Neural-network predictions for known or invented materials

ML-r²SCAN and r²SCAN+rVV10 gives ZnGaPS (Pbcn) a static dielectric constant ε0 of 10. ML-r²SCAN+rVV10 with HSE06 band edges gives antifluorite Rh2P(111)/rhombohedral KYS2(0001), lattice match 2 (remark: this method failed a lab check) a barrier height ΦBn of 3.0 eV. ML-HSE06 predicts that Na14ZnSb3O15 (Fm-3m) has an estimated energy gap of 0.0 eV. ML-HSE06 gives La0.53Si0.37Sr0.1OxNy glass (N/(N+O) = 0.13) (remark: a learned potential made the glass) an estimated electronic gap counting tail states of 4.4 eV.